Neither calculated nor measured, every value below is a machine-learned model's estimate of what the named method would find. Some random noise has been added.

The entry for Fe in an interstitial position adjacent to Ge-site Zn in zinc-blende Si0.5Ge0.5 (alloy with ordered site occupancy) records the ML-estimated hybrid DFT (HSE06) association energy (energy released on pairing) for neutral defects as 1.5 eV.
For one Ti atom in an interstitial position bound to the dopant-decorated vacancy S2V in α-Ge, the trap binding energy (last interstitial only, all species neutral, positive if trapped) at the ML-estimated hybrid DFT (HSE06) level of theory is 2.4 eV.
Applied to an interface holding 9.5e14 F atoms per square centimetre between W(110) and rock salt-structured ZrN(001) (remark: not checked against measurements), ML-estimated DFT (r2SCAN) gives the relaxed film-substrate work of separation as about 0.5 J m⁻².
We consider the TiAl(101)/MnP-structured NiGe(111) stack with C at a dose of 9.8e14 cm^-2 between the layers (remark: this method has passed no lab check, and failed one on pairs that react), for which the ML-estimated r2SCAN+rVV10 work of separation (relaxed separated slabs minus the joined interface, per unit area, with the impurity on its preferred side) is about 2.2 J m⁻².
In the case of a Zr–vacancy defect pair (Zr(N)–V(O)) in Si2N2O (Cmc2_1, #36), the binding energy (positive if they attract) (between neutral defects) from ML-estimated hybrid DFT (HSE06) is about 3.1 eV.
For reference, the ML-estimated hybrid DFT (HSE06) binding energy for neutral defects (positive if bound) for the chlorine–magnesium complex (Cl_O–Mg_Zn) in ZnO is about 1.2 eV.
The interfacial segregation energy obtained with ML-estimated DFT (r2SCAN) for one C atom in an interstitial position in the interfacial region of Cd/Si(110) (remark: an idealized interface) is about -1.2 eV.
The ML-estimated DFT (r2SCAN) functional places the interfacial segregation energy (energy at the preferred interface site, taking the semiconductor interior as zero) for one Ni atom in an interstitial position at the boundary between Si(100) and a film of Bi (remark: an idealized interface) at -0.59 eV.
ML-estimated hybrid DFT (HSE06) puts the Eb (positive means attraction) for neutral pair from neutral constituents for a phosphorus–zinc defect pair (P_S–Zn_Mo) in 2H-MoS2 at about 0.36 eV.
